Rb2CdSn2S4 in Iba2, (010) surface by ML-DFT (r2SCAN) => ionization energy 4.4 eV
MgNi6Mn2Te3O18 in P63/m, (11-20) surface by ML-r2SCAN+U => ionization energy 5.5 eV
ZrCo2La2SrO8 in P4/nbm, No. 125, (113) surface plane by ML-DFT (r2SCAN) => ionization energy 4.1 eV
Mo2ZnN4 in Pnnm, No. 58, (103) surface plane by ML-DFT (r2SCAN) => ionization energy 4.9 eV
C12N2I2F8 in P21/c, (100) surface by ML-r2SCAN+D4 => ionization energy 6.2 eV
Na2Ni2B12O21 in C2/c, (110) surface by ML-r2SCAN+U+rVV10 => ionization energy 6.6 eV
CrGdSO6 in P-31c, No. 163, (10-12) surface plane by ML-r2SCAN+U => ionization energy 5.8 eV
La4PbCaO8 in P2_1, No. 4, (100) surface plane by ML-DFT (r2SCAN) => ionization energy 4.5 eV
CdZn15Nb8N24 in P1, (203) surface by ML-DFT (r2SCAN) => ionization energy 5.1 eV
Ca3SO4 in P213, (210) surface by ML-DFT (r2SCAN) => ionization energy 3.9 eV
MoSiO5 in P2_1, No. 4, (001) surface plane by ML-DFT (r2SCAN) => ionization energy 8.7 eV
Ra6CaSn(BO3)6 in R-3, (11-20) surface by ML-DFT (r2SCAN) => ionization energy 3.6 eV
Hf2Tl2O5 in I4/mmm, No. 139, (001) surface plane by ML-DFT (r2SCAN) => ionization energy 5.2 eV
YSc3S6 in P21/m, (30-1) surface by ML-r2SCAN+rVV10 => ionization energy 6.4 eV
AgLiCl2 in R-3m, No. 166, (0001) surface plane by ML-DFT (r2SCAN) => ionization energy 6.5 eV
RaBe2Si2O7 in Pmn21, (010) surface by ML-DFT (r2SCAN) => ionization energy 6.3 eV